* MgRuSn2 [Cm, no. 8]: ML-r2SCAN formation enthalpy -0.2 eV/atom
* amorphous boron yttrium oxide (B0.93Y0.07O1.5): ML-r2SCAN+rVV10 (remark: a learned potential made the glass) density (d) 2.2 g/cm3
* ScNiSb(110) (F-43m)/TaRuSb(110) (F-43m) stack: ML-r2SCAN+rVV10 with HSE06 band edges Ev(ScNiSb) - Ev(TaRuSb) 0.4 eV
* AuBa2CoN [P4/mmm, no. 123]: ML-HSE06 predicted energy band gap 0.0 eV
* Mo/AlGaN2(000-1) stack: ML-r2SCAN with HSE06 band edges (remark: this method failed a lab check) φBn 1.9 eV
* Pd5Au5Cu2 [Pmma]: ML-r2SCAN ωp 5.4 eV
* Au3Cs4 [I-43d, no. 220]: ML-r2SCAN B0 11 GPa
* MgSeO3 [Pnma], Sc on Mg's site: ML-HSE06 (remark: further charges may be stable) trap level Et − Ev (+/0) 3.6 eV
* OsB2 on GaAs(001): ML-r2SCAN energy per unit interface area 1.8 J/m^2
* H19C19N8ClO7 [Cm]: ML-r2SCAN and r2SCAN+rVV10 total (electronic + ionic) dielectric constant 4.3
* O5V2Zr [Cmc2_1, no. 36]: ML-r2SCAN+U formation enthalpy -3.0 eV/atom
* CoNiZn2 [P-6m2, no. 187]: ML-r2SCAN predicted energy band gap 0.0 eV
* CsOH·4H2O (11-1) [P2_1/c, no. 14], from the bulk band edges: ML-r2SCAN+rVV10 ionization energy 6.1 eV
* Na9Co2O7 [Imm2]: ML-r2SCAN+U and HSE06 high-frequency relative permittivity 2.9
* amorphous La46Hf24Y18Si12 oxynitride with 19% N: ML-r2SCAN (remark: a learned potential made the glass) static dielectric constant 22
* amorphous SiO2/HfO2 with an oxide layer of 75% Gd and 25% Ce: ML-r2SCAN (remark: a learned potential made the glass; this method failed a lab check; the HfO2 is largely crystalline) ΔVT -0.48 V